Surrogate-model predictions

[estimated DFT-HSE06] ferroelectric orthorhombic hafnium(IV) oxide, Zr(Hf)–Lu(Hf) center (remark: shallow levels aren't counted): acceptor level (0/−) below Ec = 5.52 eV
[surrogate DFT-HSE06] beta-carborundum, H(i)–Be(Si) center (remark: shallow levels aren't counted): acceptor level (0/−) above Ev = 0.45 eV
[ML-estimated DFT-r2SCAN] C in Fd-3m, Al migration by the interstitial mechanism, diamond-cubic, charge 0: migration barrier = 1.93 eV
[ML-estimated DFT-HSE06] elemental silicon-I, Fe(i)–Co(i) center: complex binding energy (energy released on pairing) for Co(i)⁺ + Fe(i)⁺ → (Co(i)–Fe(i))²⁺ = -0.18 eV
[ML-DFT-HSE06] beta-Ga2O3 in C2/m, As on O's site next to Se on O's site: complex binding energy (energy released on pairing) for neutral defects = 0.46 eV
[estimated DFT-HSE06] B1 magnesium monoxide, Sc(Mg)–C(O) center: complex binding energy (energy released on pairing) for C(O)²⁺ + Sc(Mg)⁺ → (C(O)–Sc(Mg))³⁺ = -0.75 eV
[ML-estimated DFT-HSE06] alpha-Al2O3 in R-3c, Al on O's site next to Cd on Al's site (remark: shallow levels aren't counted): transition level (4+/2+) above Ev = 2.76 eV
[ML-DFT-HSE06] alpha-quartz silicon(IV) oxide, S(O)–Hf(Si) center: complex binding energy (energy released on pairing) for Hf(Si)⁰ + S(O)²⁺ → (Hf(Si)–S(O))²⁺ = 1.87 eV
[surrogate DFT-HSE06] monoclinic ordered Hf0.5Zr0.5O2 in Pc, #7, Sr(Hf)–B(Zr) center, an ordered alloy (remark: shallow levels aren't counted): transition level (−/3−) above Ev = 1.88 eV
[estimated DFT-HSE06] wurtzite GaN in P63mc, S on N's site next to interstitial F: complex binding energy (energy released on pairing) for neutral defects = 3.19 eV
[ML-DFT-HSE06] wurtzite AlN in P63mc, As on N's site next to Li on Al's site: complex binding energy (energy released on pairing) for As(N)²⁺ + Li(Al)⁺ → (As(N)–Li(Al))³⁺ = 5.17 eV
[ML-DFT-HSE06] monoclinic ZrO2 in P21/c, Fe on Zr's site next to interstitial vanadium (V, which isn't a vacancy): complex binding energy (energy released on pairing) for Fe(Zr)⁻ + vanadium(i)⁺ → (Fe(Zr)–vanadium(i))⁰ = 1.56 eV